These calculated values have been blurred a little, so none is exact

Q: What does approximate r2SCAN meta-GGA give for F migration by the vacancy mechanism in Si2N2O in Cmc21 (orthorhombic, on N's site, paired with a vacancy of N, charge +3) (remark: r2SCAN's barrier changed by -0.31 eV from the smaller supercell to the larger, so it may not be converged in the cell's size; The guest and the vacancy have formal charges of one sign, so they may repel, and be kept together only by the definition; At the highest saddle the closed shell isn't the lowest electronic state)?
A: The migration barrier (along [0 1 0]) is 4.06 eV.

Q: What does approximate HSE06 hybrid DFT give for As hopping between interstitial positions in germanium dioxide (GeO$_{2}$) in P4$_{2}$/mnm (rutile, charge state +3)?
A: The migration barrier (along [0 1 0]) is 1.68 eV.

Q: What does approximate r2SCAN meta-GGA give for O migration by the vacancy mechanism in TiN in Fm-3m (rock-salt, on N's site, paired with a vacancy of N)?
A: The migration barrier (in all three dimensions) is 3.04 eV.

Task: estimate the approximate r2SCAN meta-GGA result for vacancy-assisted diffusion of substitutional As on Si sites in silicon carbide (SiC) in F-43m (3C, charge state 0, unpaired electrons: 1).
Answer: migration barrier (in all three dimensions) 4.44 eV

Q: What does approximate HSE06 hybrid DFT give for Cu hopping between interstitial positions in beryllium oxide (BeO) in P6$_{3}$mc (wurtzite, charge state 0, unpaired electrons: 1)?
A: The migration barrier (within the (0 0 1) plane) is 1.16 eV.

Q: What does approximate r2SCAN meta-GGA give for vacancy-assisted diffusion of substitutional Si on Al sites in aluminum nitride (AlN) (charge state -2)?
A: The migration barrier (within the (0 0 1) plane) is 4.02 eV.

Task: estimate the approximate r2SCAN meta-GGA result for C hopping between interstitial positions in nickel (Ni).
Answer: migration barrier (in all three dimensions) 1.56 eV

Q: What does approximate r2SCAN meta-GGA give for C migration by the interstitial mechanism in LiTaO3 in R3c (rhombohedral, charge +4) (remark: In r2SCAN a form with the displaced host atom further from the guest, or the host further rearranged, lies up to 0.2 eV below the lowest compact form)?
A: The migration barrier (in all three dimensions) is 1.68 eV.

Q: What does approximate r2SCAN meta-GGA give for N hopping between interstitial positions in IGZO (InGaZnO$_{4}$) in P2/m (ordered crystalline, charge state -1)?
A: The migration barrier (along [0 1 0]) is 1.76 eV.

Q: What does approximate r2SCAN meta-GGA give for vacancy-assisted diffusion of substitutional Cr on Mo sites in molybdenum (Mo)?
A: The migration barrier (in all three dimensions) is 0.79 eV.

Q: What does approximate r2SCAN meta-GGA give for N hopping between interstitial positions in magnesium oxide (MgO) (charge state +1, unpaired electrons: 2)?
A: The migration barrier (in all three dimensions) is 2.19 eV.

Q: What does approximate r2SCAN meta-GGA give for Mn hopping between interstitial positions in alumina (Al$_{2}$O$_{3}$) in C2/m (θ-phase, charge state 0, unpaired electrons: 3)?
A: The migration barrier (along [0 1 0]) is 0.28 eV.

Task: estimate the approximate r2SCAN meta-GGA result for F hopping between interstitial positions in indium oxide (In$_{2}$O$_{3}$) in Ia-3 (bixbyite, charge state -1).
Answer: migration barrier (in all three dimensions) 2.22 eV

Task: estimate the approximate r2SCAN meta-GGA result for Ni hopping between interstitial positions in boron arsenide (BAs) in F-43m (zinc-blende, charge state 0).
Answer: migration barrier (in all three dimensions) 1.27 eV

Task: estimate the approximate r2SCAN meta-GGA result for Zr hopping between interstitial positions in gallium arsenide (GaAs) (charge state +2, unpaired electrons: 2) (remark: The search reached its limit of time before it had tried every likely hop, so a lower path is likelier than usual; If the spin changes on the way, to 0 unpaired electrons, the barrier in r2SCAN could be as low as 1.20 eV; If the spin changes on the way, to 0 unpaired electrons, the barrier in HSE06 could be as low as 1.32 eV).
Answer: migration barrier (in all three dimensions) 1.62 eV

Task: estimate the approximate r2SCAN meta-GGA result for Ga migration by the vacancy mechanism in C in Fd-3m (diamond-cubic, on C's site, paired with a vacancy of C, charge -2, unpaired electrons: 1) (remark: r2SCAN's barrier changed by -0.39 eV from the smaller supercell to the larger, so it may not be converged in the cell's size).
Answer: migration barrier (in all three dimensions) 8.23 eV

Task: estimate the approximate HSE06 hybrid DFT result for W hopping between interstitial positions in silicon (Si) (charge state 0) (remark: At the highest saddle the closed shell isn't the lowest electronic state; If the spin changes on the way, to 2 unpaired electrons, the barrier in r2SCAN could be as low as 2.33 eV; If the spin changes on the way, to 2 unpaired electrons, the barrier in HSE06 could be as low as 2.27 eV; If the spin changes on the way, to 4 unpaired electrons, the barrier in r2SCAN in the smaller cell could be as low as 2.49 eV).
Answer: migration barrier (in all three dimensions) 2.9 eV

Q: What does approximate r2SCAN meta-GGA give for vacancy-assisted diffusion of substitutional S on O sites in lanthanum oxide (La$_{2}$O$_{3}$) in P-3m1 (hexagonal, charge state 0) (remark: At the highest saddle the closed shell isn't the lowest electronic state; In r2SCAN a state with 2 unpaired electrons is lower at the lowest form or the saddle, and no path was calculated in it)?
A: The migration barrier (within the (0 0 1) plane) is 2.81 eV.

Task: estimate the approximate HSE06 hybrid DFT result for K hopping between interstitial positions in silica (SiO$_{2}$) in P3$_{2}$21 (α-quartz, charge state +1).
Answer: migration barrier (along [0 0 1]) 0.06 eV

Task: estimate the approximate r2SCAN meta-GGA result for Na hopping between interstitial positions in molybdenum disulfide (MoS$_{2}$) in P6$_{3}$/mmc (bulk 2H, charge state +1) (remark: r2SCAN's barrier changed by -0.16 eV from the smaller supercell to the larger, so it may not be converged in the cell's size).
Answer: migration barrier (within the (0 0 1) plane) 1.01 eV

Task: estimate the approximate HSE06 hybrid DFT result for Ti migration by the interstitial mechanism in HfO2 in Pca21 (polar orthorhombic, charge +4).
Answer: migration barrier (along [0 0 1]) 2.15 eV

Task: estimate the approximate HSE06 hybrid DFT result for As hopping between interstitial positions in strontium titanate (SrTiO$_{3}$) in I4/mcm (tetragonal, charge state +3) (remark: At the highest saddle the closed shell isn't the lowest electronic state).
Answer: migration barrier (in all three dimensions) 2.43 eV

Q: What does approximate r2SCAN meta-GGA give for Zr hopping between interstitial positions in silicon nitride (Si$_{3}$N$_{4}$) in P6$_{3}$/m (β-phase, charge state +2, unpaired electrons: 2)?
A: The migration barrier (along [0 0 1]) is 0.59 eV.

Q: What does approximate r2SCAN meta-GGA give for Ca migration by the vacancy mechanism in ZnSe in F-43m (zinc-blende, on Zn's site, paired with a vacancy of Zn, charge -2) (remark: The r2SCAN search in 128 sites also met a path whose top is at only about 1.3 eV)?
A: The migration barrier (in all three dimensions) is 1.75 eV.

Q: What does approximate r2SCAN meta-GGA give for vacancy-assisted diffusion of substitutional In on Au sites in gold (Au)?
A: The migration barrier (in all three dimensions) is 0.41 eV.

Task: estimate the approximate r2SCAN meta-GGA result for He hopping between interstitial positions in aluminum (Al).
Answer: migration barrier (in all three dimensions) 0.21 eV

Task: estimate the approximate HSE06 hybrid DFT result for Ru migration by the interstitial mechanism in TiO2 in I41/amd (anatase, charge +4, unpaired electrons: 2).
Answer: migration barrier (in all three dimensions) 1.67 eV

Task: estimate the approximate HSE06 hybrid DFT result for vanadium hopping between interstitial positions in germanium (Ge) (charge state +2, unpaired electrons: 3).
Answer: migration barrier (in all three dimensions) 1.11 eV

Q: What does approximate r2SCAN meta-GGA give for vacancy-assisted diffusion of substitutional Ni on W sites in tungsten (W)?
A: The migration barrier (in all three dimensions) is 2 eV.

Task: estimate the approximate r2SCAN meta-GGA result for O hopping between interstitial positions in cobalt disilicide (CoSi$_{2}$) in Fm-3m (fluorite-type).
Answer: migration barrier (in all three dimensions) 1.05 eV

Task: estimate the approximate r2SCAN meta-GGA result for N hopping between interstitial positions in scandium oxide (Sc$_{2}$O$_{3}$) in Ia-3 (bixbyite, charge state -3) (remark: In r2SCAN a form with the displaced host atom further from the guest, or the host further rearranged, lies up to 0.3 eV below the lowest compact form).
Answer: migration barrier (in all three dimensions) 2.34 eV

Task: estimate the approximate r2SCAN meta-GGA result for vacancy-assisted diffusion of substitutional Sb on As sites in aluminum arsenide (AlAs) (charge state -1).
Answer: migration barrier (in all three dimensions) 2.36 eV